* Bi (0001) in contact with BaF₂ (111): ML-r²SCAN+rVV10 (remark: this method failed a lab check) work of separation 0.21 J/m²
* Ni (111) in contact with B-terminated TiB₂ (0001): ML-r²SCAN+rVV10 (remark: this method failed a lab check) work of separation 5.13 J/m²
* Sn (100) in contact with LiNbO₃ (11−20): ML-r²SCAN+rVV10 (remark: this method failed a lab check) work of separation 0.43 J/m²
* Pb (111) in contact with MgO (110): ML-r²SCAN+rVV10 (remark: this method failed a lab check) work of separation 0.89 J/m²
* Ir (001) in contact with Mo-terminated MoC (0001): ML-r²SCAN+rVV10 (remark: this method failed a lab check) work of separation 6.24 J/m²
* In (101) in contact with PbF₂ (110): ML-r²SCAN+rVV10 (remark: this method failed a lab check) work of separation 0.37 J/m²
* Al(111) on TiO2-ended SrTiO3(001) (cubic perovskite structure): ML-r²SCAN+rVV10 (remark: this method failed a lab check) work of separation 1.32 J/m²
* Sr (001) in contact with MoN (0001): ML-r²SCAN+rVV10 (remark: this method failed a lab check) work of separation 2.36 J/m²